Surrogate-model predictions for real and hypothetical materials (not simulated directly):

InGa₂N₃ (space group Cmc2₁), Mg atom occupying an In lattice site; ML-HSE06 hybrid DFT (remark: further charges may be stable); (0/-) level relative to the valence band maximum 0.12 eV
Pr(HCO2)3 (space group R3m); ML-r2SCAN meta-GGA; static k value 7.0
GdSb(100)/cubic GeTe(100); ML-r²SCAN+rVV10 (remark: this method failed a lab check); work of separation (WoS) 0.80 J/m2
KTlGa₂S₄ (space group C2/c); ML-r²SCAN+rVV10; formation energy from the elements -1.00 eV atom⁻¹
amorphous B–Ga–O (28.8 at.% B, 11.2 at.% Ga and 60 at.% O); ML-r²SCAN+rVV10 (remark: a learned potential made the glass); E-modulus 46.0 GPa
PdZn/ZnS(001) Schottky junction; ML-r2SCAN meta-GGA; γ_int 1.25 J/m2
Tl₃PbCl₅ (space group Pm); ML-HSE06 hybrid DFT; predicted VBM–CBM gap 3.71 eV
amorphous Si–Sr–Al–O (17.3 at.% Si, 13.3 at.% Sr, 8.6 at.% Al and 60.8 at.% O); ML-r2SCAN meta-GGA (remark: a learned potential made the glass); ΔE_form -3.15 eV atom⁻¹
amorphous GeAsTe (atomic ratio Ge:As:Te = 11:32:57); ML-r²SCAN+rVV10 (remark: a learned potential made the glass); E-modulus 19.9 GPa
zirconium (space group P6/mmm), isolated Tb impurity; ML-r2SCAN meta-GGA; solution enthalpy referenced to the pure solute element 0.26 eV
GaF₃(101̄4) on top of LaSb₅O₁₂(101̄4); ML-r²SCAN+rVV10 with HSE06 band edges; VBO (GaF₃ relative to LaSb₅O₁₂) -3.20 eV
La2ScIn2 (space group P4/mbm); ML-r2SCAN meta-GGA; G-modulus 27.2 GPa
magnesium zirconate (space group R3c), Al atom occupying a Mg lattice site, under the most favorable growth conditions for the defect; ML-r²SCAN with HSE06 band edges (remark: further charges may be stable); defect formation energy at mid-gap -0.81 eV
HfSi(001) deposited on AlInP₂(112) [zincblende (110)]; ML-r²SCAN+rVV10 with HSE06 band edges (remark: this method failed a lab check); n-SBH 0.98 eV
amorphous Si–Y–Al–O–N (27.6 at.% Si, 5 at.% Y, 3.2 at.% Al, 57.1 at.% O and 7.1 at.% N); ML-r2SCAN meta-GGA (remark: a learned potential made the glass); predicted E_g including tail states 4.03 eV
Si-ended CoSi(111) with an Ag(111) overlayer; ML-r²SCAN+rVV10 (remark: this method failed a lab check); interfacial cleavage energy 2.30 J/m2